| Compound | Space group | Functional | Onset of direct absorption at 10 per μm [eV] |
|---|---|---|---|
| LuY2O2Se2Br | I4mm, no. 107 | ML-r²SCAN shifted to the HSE06 gap | 4.1 |
| Ni2(SO3)F2 | Pnma, no. 62 | ML-r²SCAN+U shifted to the HSE06 gap | 5.6 |
| BaPdF6 (barium hexafluoropalladate) | R-3m, no. 166 | ML-r²SCAN shifted to the HSE06 gap | 5.4 |
| C18H12CuIr2O2 | Cm, no. 8 | ML-r²SCAN+rVV10 shifted to the HSE06 gap | 2.9 |